crystal & symmetry & theory & remark & result \\
\hline
In0.3125Ga0.6875P/In0.8125Al0.0625Ga0.125P on GaAs(001) & - & ML-HSE06 + SOC & this method failed a lab check & conduction band lineup (In0.8125Al0.0625Ga0.125P measured from In0.3125Ga0.6875P) -0.28 eV \\
Ta2V6CoZr & Cmmm & ML-r2SCAN & - & E_form -0.02 eV atom⁻¹ \\
Ba3Sc2F12 & P4/mbm & ML-HSE06 & - & high-frequency dielectric constant 2.37 \\
Ac12Cu2BSb3S12 & Cmc21 & ML-r2SCAN+D4 & - & predicted Eg 0.39 eV \\